Machine-learning estimates, not calculations

h-BN, complex of Al on the B sublattice and the Hf-on-B substitution at nearest-neighbour separation by ML-HSE06 => binding energy when E_F lies at the conduction band's bottom 0.36 eV
sapphire (Al2O3), Cu interstitial beside interstitial Be by ML-predicted HSE06 => binding energy when E_F lies at mid-gap -0.4 eV